{"compound": "C8H18Br4N2O4Pt", "space_group": "P21/c", "method": "ML-r2SCAN+rVV10", "electron effective mass [m0]": 4}
{"compound": "cubic thorium(IV) phosphide (100)/rock-salt lithium fluoride (100)", "method": "ML-r2SCAN+rVV10", "remark": "this method failed a lab check", "ideal work of separation (W_sep) [J m⁻²]": 0.5}
{"compound": "Ta2P", "space_group": "#129", "system": "P and Ta on each other's sites, charge: 0", "method": "ML-r2SCAN+rVV10", "formation energy of a pair of neighbouring anti-site defects [eV]": 4.0}
{"compound": "W2SiO6", "space_group": "Pnma", "method": "ML-DFT-r2SCAN", "hole eff. mass [m0]": 2.9}